Properties predicted by machine learning for possibly hypothetical materials (not first-principles results):

[ML-r2SCAN+rVV10 with HSE06 band edges] R-3m SrZrN2(10-14) on P42/mnm MgF2(100): valence band offset of SrZrN₂ with respect to MgF₂ = 6.64 eV
[ML-r2SCAN+rVV10 with HSE06 band edges] cubic CoAl₂O₄ (110) deposited on hexagonal CuAlO₂ (101̄0): valence band offset of CoAl₂O₄ with respect to CuAlO₂ = -0.78 eV
[ML-r2SCAN+rVV10 with HSE06 band edges] rhombohedral NaErS₂ (0001) deposited on cubic BaSnO₃ (100), fit 3 (remark: 4f levels left out): valence band offset of NaErS₂ with respect to BaSnO₃ = 1.45 eV
[ML-r2SCAN+rVV10 with HSE06 band edges] rhombohedral CuGaO₂ (011̄2) deposited on Sr₃Nb₂O₈ (0001) [R3̄m]: valence band offset of CuGaO₂ with respect to Sr₃Nb₂O₈ = 2.07 eV
[ML-r2SCAN+rVV10 with HSE06 band edges] R-3m RbLuS2(10-14) on Fm-3m CaTe(100): valence band offset of RbLuS₂ with respect to CaTe = -1.15 eV
[ML-r2SCAN+rVV10 with HSE06 band edges] cubic SrO (100) deposited on cubic BaSnO₃ (110): valence band offset of SrO with respect to BaSnO₃ = 1.82 eV
[ML-r2SCAN+rVV10 with HSE06 band edges] rock-salt LiF (100) deposited on tetragonal PtS (110), fit 2: valence band offset of LiF with respect to PtS = -4.66 eV
[ML-r2SCAN+rVV10 with HSE06 band edges] monoclinic HfZrO₄ (001) [ferroelectric hafnia (100)] deposited on tetragonal BaTiO₃ (210): valence band offset of HfZrO₄ with respect to BaTiO₃ = -0.96 eV
[ML-r2SCAN+rVV10 with HSE06 band edges] P-3m1 AgScSe2(0001) on R-3c Al2S3(0001): valence band offset of AgScSe₂ with respect to Al₂S₃ = 1.95 eV
[ML-r2SCAN+rVV10 with HSE06 band edges] cubic Na₂S (111) deposited on cubic GaAs (100), fit 2: valence band offset of Na₂S with respect to GaAs = -2.04 eV
[ML-r2SCAN+rVV10 with HSE06 band edges] tetragonal Si₃Ge (110) [diamond structure (100)] deposited on SiC (110) [F4̄3m]: valence band offset of Si₃Ge with respect to SiC = 1.42 eV
[ML-r2SCAN+rVV10 with HSE06 band edges] P-4m2 HgCdTe2(001) [zincblende (100)] on Pm-3m KHgF3(110): valence band offset of HgCdTe₂ with respect to KHgF₃ = 1.57 eV
[ML-r2SCAN+rVV10 with HSE06 band edges] orthorhombic Sr₂Sn (100) deposited on zircon-type HfSiO₄ (101): valence band offset of Sr₂Sn with respect to HfSiO₄ = 5.14 eV
[ML-r2SCAN+rVV10 with HSE06 band edges] cubic TiNiSn (110) deposited on rhombohedral LaAlO₃ (112̄0), fit 2: valence band offset of TiNiSn with respect to LaAlO₃ = 3.60 eV
[ML-r2SCAN+rVV10 with HSE06 band edges] R3c BiAlO3(11-20) on C2/m As2Te3(100): valence band offset of BiAlO₃ with respect to As₂Te₃ = -2.15 eV
[ML-r2SCAN+rVV10 with HSE06 band edges] M'-GdTaO₄ (111̄) deposited on monoclinic HgCdO₂ (111̄) (remark: 4f levels left out): valence band offset of GdTaO₄ with respect to HgCdO₂ = -0.92 eV